crystal; space group; functional; k-linear conduction-band spin-splitting coefficient [eV Å]
Sc4Al4Se3S9; C2; ML-r2SCAN with spin–orbit coupling; 0.060
Zn2GeO3; Pma2; ML-r2SCAN with spin–orbit coupling; 0.083
Ca6La2Th3Cu6Se19; C2; ML-r2SCAN with spin–orbit coupling; 0.076
Li3PaPb2Se6; P21; ML-r2SCAN with spin–orbit coupling; 0.370
C20H18CaN2O10; P-1; ML-r2SCAN with spin–orbit coupling; 0.000
AgPdBr3; P-1; ML-r2SCAN with spin–orbit coupling; 0.000
NaAtIrSeCl5; Ibam; ML-r2SCAN with spin–orbit coupling; 0.000
KAlN2; I4/mcm; ML-r2SCAN with spin–orbit coupling; 0.000
C2H8AuClN4S2; C2/c; ML-r2SCAN with spin–orbit coupling; 0.000
C13H8BrNO3; P-1; ML-r2SCAN with spin–orbit coupling; 0.000
HfO(C2O4); R-3m; ML-r2SCAN with spin–orbit coupling; 0.000
Ni12H14BrN5O4; P-1; ML-r2SCAN with spin–orbit coupling; 0.000
GeS; P63/m; ML-r2SCAN with spin–orbit coupling; 0.000
C6H18RhCl2NSi2; P-1; ML-r2SCAN with spin–orbit coupling; 0.000
Sr2LaAlO5; P21/c; ML-r2SCAN with spin–orbit coupling; 0.000
Ba3Co2F12; Pn-3m; ML-r2SCAN with spin–orbit coupling; 0.000
ZnInAlO4; Imma; ML-r2SCAN with spin–orbit coupling; 0.000
BiNb2O6F; Imma; ML-r2SCAN with spin–orbit coupling; 0.000
Ca5As4Se15; P-3c1; ML-r2SCAN with spin–orbit coupling; 0.000
CsSi3As3; Pnma; ML-r2SCAN with spin–orbit coupling; 0.000
Sr3In3Bi3Te4Se8; Ibam; ML-r2SCAN with spin–orbit coupling; 0.000
Sr2BiGa11O20; Cm; ML-r2SCAN with spin–orbit coupling; 0.260
PbMg3O4; Pmn21; ML-r2SCAN with spin–orbit coupling; 0.294
Cs2NaTlO3; C2; ML-r2SCAN with spin–orbit coupling; 0.081
La3YO6; Cm; ML-r2SCAN with spin–orbit coupling; 0.057
Ge10H12O4; P-1; ML-r2SCAN with spin–orbit coupling; 0.000
MgZr2F10; C2/c; ML-r2SCAN with spin–orbit coupling; 0.000
In2Se5; I4/m; ML-r2SCAN with spin–orbit coupling; 0.000
Ge9H12ClN3O4; P-1; ML-r2SCAN with spin–orbit coupling; 0.000
Li3SmI6; C2/m; ML-r2SCAN with spin–orbit coupling; 0.000
Cs3PaF8; Pm-3m; ML-r2SCAN with spin–orbit coupling; 0.000
Ca6N3I2Cl; P-3m1; ML-r2SCAN with spin–orbit coupling; 0.000